crystal & functional & remark & density [g/cm³] \\
\hline
melt-quenched amorphous O$_{0.6}$Te$_{0.32}$Ag$_{0.08}$ & ML-r2SCAN+rVV10 & a learned potential made the glass & 6.13 \\
melt-quenched amorphous silicon boron oxynitride (B/(Si+B) = 0.19, N/(N+O) = 0.18) & ML-r2SCAN+rVV10 & a learned potential made the glass & 2.26 \\
melt-quenched amorphous Si$_{0.58}$Y$_{0.36}$Ge$_{0.06}$O$_{1.82}$ & ML-r2SCAN+rVV10 & a learned potential made the glass & 3.55 \\
melt-quenched amorphous B$_{0.55}$Mo$_{0.45}$ & ML-r2SCAN & a learned potential made the glass & 7.88 \\
melt-quenched amorphous B$_{0.64}$Si$_{0.21}$Al$_{0.15}$O$_{1.6}$ & ML-r2SCAN+rVV10 & a learned potential made the glass & 2.05 \\
amorphous As87Pb13 oxide & ML-r2SCAN+rVV10 & a learned potential made the glass & 4.78 \\
melt-quenched amorphous Si$_{0.68}$B$_{0.26}$Al$_{0.06}$O$_{1.84}$ & ML-r2SCAN+rVV10 & a learned potential made the glass & 2.12 \\
melt-quenched amorphous W$_{0.54}$Ta$_{0.17}$Al$_{0.17}$La$_{0.12}$O$_{2.48}$ & ML-r2SCAN+rVV10 & a learned potential made the glass & 5.68 \\